Predictions of a model fitted to DFT for possibly hypothetical materials

At the ML-r2SCAN level, Ba1 I1 Lu1 O6 (#149) (at 300 K) shows a four-phonon percentage of the total scattering rate of heat-carrying phonons of 7.8.
At the ML-r2SCAN level, BaSrPuRuO8 (I41/a) (at 300 K) shows a median phonon group velocity (heat-carrying modes) of 2.11 km/s.
According to ML-r2SCAN+U, TmCrSbO6 (P-31c) has an in-plane (ab) electron effective mass of 3.5 mₑ.
According to ML-r2SCAN+U shifted to the HSE06 gap, O6 Sb1 Sc1 V2 (#146) has an optical absorption edge at 10 μm⁻¹ (direct transitions only) of 2.55 eV.
At the ML-r2SCAN+U level, Sr2LiOsO6 (P-1) shows a DOS at the Fermi level of 0.235 per eV per atom.
According to ML-r2SCAN, the nickel tantalum sulfide Ni$_{2}$TaS$_{4}$ (#74) has a figure of merit ρ$_{0λ}$ of 33.8 ×10⁻¹⁶ Ω m².
At the ML-r2SCAN+rVV10 level, P6/mmm YCu5(10-10) on R-3m Ge4As2Te7(0001) shows an interface dipole Δ of -0.87 eV.
At the ML-r2SCAN level, Ag15 Co6 Mg3 Pa2 Y6 (#156) shows a lowest energy among non-FM spin configurations, referenced to FM of -9 meV per magnetic atom.